Q: What does ML-r²SCAN give for platinum rhodium tin antimonide (Pt2Rh4Sn3Sb) in #115?
A: The modulus of rigidity (G) is 50 GPa.

Task: estimate the ML-r²SCAN+rVV10 result for a Pm-3m ScPt3(100)/F-43m gallium phosphide (100) stack (remark: this method failed a lab check).
Answer: ideal work of separation (W_sep) 3.42 J/m^2

Q: What does ML-HSE06 give for the (110) facet of iron oxide (FeO) in #44 (from the bulk band edges)?
A: The IP is 4.79 eV.

Q: What does ML-r²SCAN+rVV10 with HSE06 band edges give for the Pnma nickel germanide (101)/Pmc2_1 AlGaN2(010) [wurtzite (10-10)] interface (remark: this method failed a lab check)?
A: The n-type barrier height is 2.11 eV.

Task: estimate the ML-r²SCAN result for the (131) facet of thorium gold copper silicide (Th2Au3Cu4Si2) in #65.
Answer: WF 3.96 eV

Q: What does ML-r²SCAN+rVV10 with HSE06 band edges give for lead(100)/1L palladium diselenide (remark: this method failed a lab check)?
A: The n-type barrier height is 0.68 eV.

Task: estimate the ML-r²SCAN+rVV10 result for non-crystalline La19Ta7.7Si7.4Hf1.1O64.8 (remark: a learned potential made the glass).
Answer: energy of formation from the elements -3.49 eV per atom

Task: estimate the ML-r²SCAN result for intermetallic Ti2MnIn(103) in #123.
Answer: specific surface energy 1.72 J/m^2

Task: estimate the ML-r²SCAN result for a neutral zinc vacancy in intermetallic Zr12Zn3In in #123 (Zn-rich).
Answer: formation energy E_f 2.69 eV

Task: estimate the ML-r²SCAN+rVV10 result for amorphous Zr59Mg41 oxynitride with 55% N (remark: a learned potential made the glass).
Answer: ρ 4.66 g cm⁻³

Q: What does ML-r²SCAN give for scandium gallium arsenide (ScGaAs2) in #26?
A: The modulus of rigidity (G) is 22.9 GPa.

Task: estimate the ML-r²SCAN+U and HSE06 result for Ti3Fe2SnBi2O13 in #9.
Answer: static εr 41.1

Task: estimate the ML model of a dielectric-dependent hybrid with spin–orbit coupling result for the SrZr0.25Hf0.75O3/lanthanum scandate interface (substrate: NdScO3(001)) (remark: this method failed a lab check).
Answer: conduction band offset Ec(LaScO3) − Ec(SrZr0.25Hf0.75O3) 0.49 eV

Task: estimate the ML-r²SCAN+rVV10 with HSE06 band edges result for niobium carbide (100)/1L MoSi2N4 (remark: this method failed a lab check).
Answer: n-type barrier height 0.05 eV

Task: estimate the ML-HSE06 result for non-crystalline Ge29.9Al4.9O61.3N3.9 (remark: a learned potential made the glass).
Answer: estimated Eg (with band tails) 4.24 eV

Q: What does ML-PBEsol give for the (100) facet of copper tin oxide (Cu2Sn2O5) in #123?
A: The specific surface energy is 0.38 J/m^2.

Q: What does ML-r²SCAN give for intermetallic Ca5PdPb3 in #193?
A: The estimated bandgap is 0.00 eV.

Task: estimate the ML-r²SCAN+rVV10 with HSE06 band edges result for aluminum-site silicon in Al2GeTe in #122 (in the growth that favours it most) (remark: further charges may be stable).
Answer: midgap formation energy 1.28 eV

Q: What does ML-r²SCAN give for the (100) surface of Ca3GeO in Pm-3m?
A: The specific surface energy is 0.99 J/m^2.

Task: estimate the ML-r²SCAN+rVV10 with HSE06 band edges result for Pnna GeAsSe(001) on top of I-42d zinc silicon arsenide (101), fit 2.
Answer: valence band offset Ev(GeAsSe) − Ev(ZnSiAs2) -1.09 eV

Q: What does an ML model of a learned potential give for non-crystalline Al24.5Si8.5Mg4.3Ti1.6O61.2?
A: The ρ is 2.74 g cm⁻³.

Task: estimate the ML-r²SCAN result for hafnium tin oxide (Hf3Sn7O20) in #2 (remark: without LO-TO splitting).
Answer: top zone-centre optical mode 783 cm^-1

Task: estimate the ML-RPBE result for the (112) surface of Ag2CdSnTe4 in P-42m.
Answer: RPBE Ead(OH) 0.53 eV

Q: What does ML-r²SCAN give for non-crystalline In28.1Ga7.5Ge2.4Al1.6O60.5 (remark: a learned potential made the glass)?
A: The ε(0) is 14.7.

Task: estimate the ML-r²SCAN result for PtRh2Al2 in P4/nmm.
Answer: plasma frequency ωp 4.90 eV

Q: What does ML-r²SCAN give for a neutral Li vacancy in Li2Ni5Si in P4/mmm (Li-rich)?
A: The formation energy E_f is 1.07 eV.

Q: What does an ML model of a dielectric-dependent hybrid with spin–orbit coupling give for SrSnO3/LaGa0.75In0.25O3 on PrScO3(001) (remark: this method failed a lab check)?
A: The conduction band offset Ec(LaGa0.75In0.25O3) − Ec(SrSnO3) is 1.63 eV.

Task: estimate the ML-BEEF-vdW, on RPBE's structures result for the (10-17) surface of YCu6Zn6 in R-3m.
Answer: E_ads(H) from BEEF-vdW -0.37 eV

Q: What does ML-HSE06 with spin–orbit coupling give for the In0.5625Al0.0625Ga0.375As/In0.3125Ga0.6875As interface (substrate: GaAs(001)) (remark: this method failed a lab check)?
A: The valence band offset Ev(In0.5625Al0.0625Ga0.375As) − Ev(In0.3125Ga0.6875As) is 0.04 eV.

Q: What does ML-r²SCAN with HSE06 band edges give for Y3Ge5 on CdTe(001) (remark: this method failed a lab check)?
A: The n-type barrier height is 0.13 eV.

Q: What does ML-HSE06 give for BaSe2 in C2/m?
A: The estimated bandgap is 1.49 eV.

Q: What does ML-r²SCAN give for DyPd2Si2 in I4/mmm?
A: The plasma frequency ωp is 5.53 eV.